crystal & space group & method & result \\
\hline
Cu2CoGe & Pmmn & ML-r2SCAN & Im ε_inter at ħω = 5 eV 9.8 \\
PbCdNiO4 & Imma & ML-r²SCAN+U & electron effective mass m_e* along the c direction 0.240 mₑ \\